Machine-learning estimates, not calculations

[ML-hybrid DFT (HSE06)] ordered Hf0.5Zr0.5O2 in #7, Ta substitutional on Hf neighboring a B substitutional on Zr (Ta_Hf–B_Zr), alloy in an ordered configuration: complex binding energy ((B_Zr–Ta_Hf)^{•} from B_Zr^{×} + Ta_Hf^{•}, positive = bound) = 0.32 eV
[estimated hybrid DFT (HSE06)] diamond-cubic germanium, Bi-vacancy complex (Vac_Ge–Bi_Ge): complex binding energy ((Bi_Ge–Vac_Ge)′′′ from Bi_Ge^{•} + Vac_Ge′′′′, positive = bound) = 1.75 eV
[ML-predicted hybrid DFT (HSE06)] bixbyite In2O3 in Ia-3, As on O's site next to Si on In's site: complex binding energy (Fermi level at the host's own trapped hole's level, positive = bound) = 0.21 eV
[ML-hybrid DFT (HSE06)] HfSiO4 in I41/amd, Ta on Si's site next to Zr on Hf's site (remark: shallow levels aren't counted): (-1/-2) double acceptor level above the valence band = 6.34 eV